Crystal; Space group; Theory; Result
Ge1 S4 Sr1; P-3m1, No. 164; ML-HSE; optical dielectric constant 4.95
Fr1 Nd1 O8 W2; C2/m, No. 12; ML-r²SCAN; ε_elec from r2SCAN 3.89
EuAcAl3O7; P21; ML-r²SCAN; optical dielectric constant 3.69
Cs4 F10 Mg3; Cmce, No. 64; ML-r²SCAN; optical dielectric constant 2.20
Mo1 O5 P1; P4/n, No. 85; ML-HSE; optical dielectric constant 3.72
Cu1 O4 P1; C2/m, No. 12; ML-r2SCAN+U and HSE06; optical dielectric constant 5.14
lanthanum diphosphide (LaP2); P21/c, No. 14; ML-HSE; optical dielectric constant 12.0
B2 Fe1 Mn1 Nb2 O10; Cc, No. 9; ML-HSE; optical dielectric constant 4.44
Al1 Ca2 F1 O3; P4/nmm, No. 129; ML-r²SCAN; optical dielectric constant 3.09
Mn1 O5 Si1 Sr1; P-1, No. 2; ML-HSE; optical dielectric constant 4.41
Ge9 O47 Pr2 Si9 Zn8; P-1, No. 2; ML-r²SCAN; optical dielectric constant 3.38
LiCa4GaAs4; P21; ML-r²SCAN; ε_elec from r2SCAN 8.5
Ba3CuO4; R3c; ML-HSE06, on the structure from r2SCAN; optical dielectric constant 4.13
Mg5 O6 V1; R-3m, No. 166; ML-r2SCAN and HSE06; optical dielectric constant 3.29
ordered Al1.75Ga0.25O3; R-3c, No. 167; ML-r²SCAN; optical dielectric constant 3.16
Fe2 Ge1 O5; P-1, No. 2; ML-HSE06, on the structure from r2SCAN+U; optical dielectric constant 4.54